Learned estimates of DFT results for materials that may not exist (not calculations)

ML-r2SCAN+rVV10 with HSE06 band edges gives the Ti2CCl2/monolayer WSSe (S side down) contact (remark: this method failed a lab check) an n-type Schottky barrier of 0.72 eV. ML-r2SCAN+rVV10 with HSE06 band edges gives the Al(100)/monolayer PdSe2 contact (remark: this method failed a lab check) an n-type Schottky barrier of 1.07 eV. ML-r2SCAN+rVV10 with HSE06 band edges predicts that the Sn(101)/monolayer ZrS2 contact (remark: this method failed a lab check) has an n-type Schottky barrier of 0.32 eV. ML-r2SCAN+rVV10 with HSE06 band edges predicts that the Ru(10-10)/monolayer PtTe2 contact (remark: this method failed a lab check) has an n-type Schottky barrier of 1.10 eV. ML-r2SCAN+rVV10 with HSE06 band edges predicts that the VTe2/monolayer GaSe contact (remark: this method failed a lab check) has an n-type Schottky barrier of 1.42 eV. ML-r2SCAN+rVV10 with HSE06 band edges gives the Zn(10-10)/monolayer TiS3 contact (remark: this method failed a lab check) an n-type Schottky barrier of 0.21 eV. ML-r2SCAN+rVV10 with HSE06 band edges predicts that the Ga(010)/monolayer BiOI contact (remark: this method failed a lab check) has an n-type Schottky barrier of -0.36 eV. ML-r2SCAN+rVV10 with HSE06 band edges gives the VSe2/monolayer PtSe2 contact (remark: this method failed a lab check) an n-type Schottky barrier of 1.00 eV. ML-r2SCAN+rVV10 with HSE06 band edges gives monolayer BiOBr on Os(0001) (remark: this method failed a lab check) an n-type Schottky barrier of -0.36 eV. ML-r2SCAN+rVV10 with HSE06 band edges predicts that the Tl(0001)/monolayer MoSe2 contact (remark: this method failed a lab check) has an n-type Schottky barrier of 0.36 eV. ML-r2SCAN+rVV10 with HSE06 band edges gives the Y(0001)/monolayer h-BN contact (remark: this method failed a lab check) an n-type Schottky barrier of 1.44 eV. ML-r2SCAN+rVV10 with HSE06 band edges predicts that the Ru(0001)/monolayer SnS2 contact (remark: this method failed a lab check) has an n-type Schottky barrier of 0.81 eV. ML-r2SCAN+rVV10 with HSE06 band edges gives the Cu3Au(111)/monolayer SnS2 contact (remark: this method failed a lab check) an n-type Schottky barrier of 0.18 eV. ML-r2SCAN+rVV10 with HSE06 band edges gives the ZrN(100)/monolayer SnS2 contact (remark: this method failed a lab check) an n-type Schottky barrier of 0.18 eV. ML-r2SCAN+rVV10 with HSE06 band edges predicts that the CoSi2(111)/monolayer ZrS3 contact (remark: this method failed a lab check) has an n-type Schottky barrier of 0.39 eV. ML-r2SCAN+rVV10 with HSE06 band edges gives the PdTe2/monolayer InSe contact (remark: this method failed a lab check) an n-type Schottky barrier of 0.66 eV.